Q: What does ML-r²SCAN+rVV10 give for ML Bi2Se3 contacted by 1T-TaS2?
A: The unrelaxed work of separation is 0.27 J/m².

Task: estimate the ML-hybrid DFT (HSE06) result for a Se interstitial in AgCuGa2Se4 [I-4] (remark: further charges may be stable).
Answer: transition level above valence band (+1/0) 0.19 eV

Task: estimate the ML model of the study of adsorption in HSE06+D4 (starting from r²SCAN+rVV10's structures) result for the ZnTaNb (001) surface [Fmm2].
Answer: adsorption energy of S by HSE06+D4 -2.94 eV

Q: What does an ML model of a dielectric-dependent hybrid+SOC give for the interface of AgSbO3 with AgTaO3 grown on KTaO3(001) (remark: this method failed a lab check)?
A: The electron barrier from the first layer into the second is 2.21 eV.

Q: What does ML-r²SCAN+rVV10 give for In5SnS5 [C2/m]?
A: The plasma frequency is 3.01 eV.

Task: estimate the ML-DFT (r2SCAN) result for the SrLaAs3IrPd5 (01-11) surface [P3m1].
Answer: work function 3.91 eV

Q: What does ML-r²SCAN+rVV10 give for a film of CaTe(100) on BaWO4(001) (remark: this method failed a lab check)?
A: The work of separation is 0.68 J/m².

Task: estimate the ML-hybrid DFT (HSE06) result for the Ra3Te2O9 (10-12) surface [P63/mmc] (from the bulk band edges).
Answer: ionization potential 6.40 eV

Task: estimate the ML-r²SCAN+rVV10 result for C10H12CoNSe7P [P-1].
Answer: predicted band gap 0.95 eV

Task: estimate the ML-DFT (r2SCAN) result for the (112) surface of Ba4Sr5Ir [I4/mmm].
Answer: work function 2.37 eV

Task: estimate the ML model of a learned potential result for amorphous Te85Ba15 oxide.
Answer: density 4.83 g/cm³

Task: estimate the ML-DFT (r2SCAN) result for Mn3Zn [Pmmn].
Answer: shear modulus 52 GPa

Q: What does ML-r²SCAN+rVV10 with HSE06 band edges give for the Co2AlSi2(0001)/Sr2ZnN2(001) interface (remark: this method failed a lab check)?
A: The electron barrier is 0.94 eV.

Q: What does ML-r²SCAN with HSE06's shift give for a-Hf0.64Zr0.23Si0.13O1.263N0.491 (remark: a learned potential made the glass; this method failed a lab check)?
A: The predicted Tauc gap is 3.72 eV.

Task: estimate the ML-DD-RSH-CAM result for a B-for-C substitution in KCN4HO5 [Cc] (remark: further charges may be stable).
Answer: transition level above valence band (0/-1) 4.03 eV

Task: estimate the ML-DFT (r2SCAN) result for Cs4Cu3Cl10 [C2].
Answer: predicted band gap 0.44 eV

Q: What does ML-r²SCAN+rVV10 give for amorphous 53.2TiO2-15.6Nb2O5-31.2SiO2 (mol%) (remark: a learned potential made the glass)?
A: The density is 3.55 g/cm³.

Task: estimate the ML model of a learned potential result for amorphous 33.3Al2O3-54.7SiO2-12TiO2 (mol%).
Answer: density 2.57 g/cm³

Q: What does ML-GW (G0W0@r²SCAN) give for AlGe2C2N [Pmn21]?
A: The predicted band gap is 3.12 eV.

Q: What does ML-DFT (r2SCAN) give for La4PdCu3 [P4/mmm]?
A: The plasma frequency is 4.69 eV.

Q: What does ML-r²SCAN with hybrid band edges give for amorphous Si0.8Al0.2O1.9 on 4H-SiC (remark: a learned potential made the glass; this method failed a lab check)?
A: The electron barrier is 2.57 eV.

Q: What does ML-DFT (r2SCAN) give for the Hf13GeC15N4 (010) surface [C2/m]?
A: The surface energy is 1.84 J/m².

Q: What does ML-hybrid DFT (HSE06) give for the (10-10) surface of MoO3 [P31m] (from the bulk band edges)?
A: The ionization potential is 9.82 eV.

Task: estimate the ML-DFT (r2SCAN) result for the largely disordered La3Mo/amorphous HfSiO4 interface, with 7 interfacial O atoms per nm² (remark: a learned potential made the glass).
Answer: unrelaxed work of separation 2.73 J/m²